# A fitted model's guesses for real and hypothetical materials (not calculations)

| crystal | space group | system | method | remark | result |
|---|---|---|---|---|---|
| MnNbTe4 | P2/m, monoclinic | (1 1 1) face | ML-r²SCAN | - | CO adsorption energy (r2SCAN) -0.53 eV |
| Mg3Cd4Fe8SnSe16 | P-4m2, tetragonal | - | ML-HSEsol | - | predicted energy band gap 1.39 eV |
| Pb0.5Ba0.5TiO3/NaSbO3 heterostructure, (001) orientation, at the in-plane lattice constant of LaAlO3 | - | - | an ML model of a dielectric-dependent hybrid with spin–orbit coupling | this method failed a lab check | conduction band offset Ec(NaSbO3) − Ec(Ba0.5Pb0.5TiO3) -0.51 eV |
| Fddd RuGa2(010) on Fm-3m K2Se(110) | - | - | ML-r²SCAN+rVV10 | this method failed a lab check | work of separation W_sep 0.88 J/m² |
| La3TaO4Se2F2 | Pnma, orthorhombic | - | ML-r²SCAN | - | hole eff. mass 1.17 m_e |
| interface between Co(0001) and zircon-type HfSiO4(100) | - | - | ML-r²SCAN+rVV10 with HSE06 band edges | - | electron injection barrier 2.77 eV |
| Cr(110)–1L Sb2Te3 interface | - | - | ML-r²SCAN+rVV10 with HSE06 band edges | this method failed a lab check | electron injection barrier -0.23 eV |
| interface between Ag(111) and cubic perovskite-type SrMoO3(110) | - | - | ML-r²SCAN+rVV10 | this method failed a lab check | work of separation W_sep 1.06 J/m² |
| V12PdPt3 | Pmmm, orthorhombic | - | ML-r²SCAN | - | predicted energy band gap 0.00 eV |
| LaIrIn3 | Pbcm | (102) surface | ML-r²SCAN | - | workfunction 3.67 eV |
| MnIn2Br4 | Fddd | - | ML-HSE06 | - | predicted energy band gap 3.11 eV |
| Ti(0001) on ZrO2(100) (polar orthorhombic hafnia structure) | - | - | ML-r²SCAN+rVV10 with HSE06 band edges | - | electron injection barrier 1.04 eV |
| HfZn2/AlGaSb2(110) contact | - | - | ML-r²SCAN with HSE06 band edges | this method failed a lab check | electron injection barrier 0.37 eV |
| Au in the Cu matrix (T = 750 K) | - | - | ML-r²SCAN | - | grain-boundary segregation free energy ΔG_seg -0.32 eV |
| Ca3GaRe3 | Pm-3n | (110) surface | ML-r²SCAN | - | DFT-r2SCAN adsorption energy of atomic hydrogen -0.91 eV |
| Gd3BO6 | Cmc21, orthorhombic | - | ML-r²SCAN and HSE06 | - | electronic dielectric constant 3.73 |
| TmAgS2 | P-421m | - | ML-r²SCAN+rVV10 | - | hole eff. mass 0.69 m_e |
| Mn2V21B6 | Fm-3m, cubic | - | ML-r²SCAN | - | average linear thermal expansion coefficient at 300 K 7.0 10⁻⁶/K |
| Li2GaAlO4 | P1 | - | ML-r²SCAN | - | hole eff. mass 4.2 m_e |
| Zn(10-10)–1L HfS2 interface | - | - | ML-r²SCAN+rVV10 with HSE06 band edges | this method failed a lab check | electron injection barrier 0.29 eV |
| YMgRu2Ni2 | Imm2, orthorhombic | - | ML-r²SCAN, quasi-harmonic to first order | - | average linear CTE at 300 K (r2SCAN) 9.3 10⁻⁶/K |
| fcc Zn | - | dilute Si impurity | ML-r²SCAN | - | solution energy referenced to the solute's elemental chemical potential 0.87 eV |
| ordered Ba0.5Ca0.5TiO3 | Fm-3m, cubic | (2 1 1) face, from the bulk band edges | ML-HSE06 | - | VBM depth below vacuum 6.98 eV |
| Gd3Sc2Al3O12 | Ia-3d | - | ML-r²SCAN+rVV10 | - | K0 172 GPa |
| Ga8GeP6S | F-43m, cubic | (1 1 0) face | ML-r²SCAN | - | VBM depth below vacuum 5.35 eV |
| a-Al32Ge68 | - | - | ML-r²SCAN+rVV10 | a learned potential made the glass | Young modulus 89 GPa |
| LaSF(001) [P4/nmm]/Ag2BaS2(10-11) [P-3m1] heterostructure, fit 2 | - | - | ML-r²SCAN+rVV10 with HSE06 band edges | - | valence band offset Ev(LaSF) − Ev(Ag2BaS2) -1.24 eV |
| a-Si0.89Sr0.11OxNy (N/(N+O) = 0.4) | - | - | ML-r²SCAN | a learned potential made the glass | predicted bandgap energy with band tails included 3.39 eV |
| NaLu3O2Bi2 | R-3m | - | ML-r²SCAN | - | K0 65 GPa |
| Zn2SiO4 | Fd-3m | - | ML-HSE06 | - | electronic dielectric constant 3.48 |
| Ca3Sb2 | Pnma, orthorhombic | - | ML-HSE06 | - | electronic dielectric constant 8.6 |
| Ba4Sr2CaBeTe8 | P21, monoclinic | - | ML-HSE06 | - | predicted energy band gap 2.26 eV |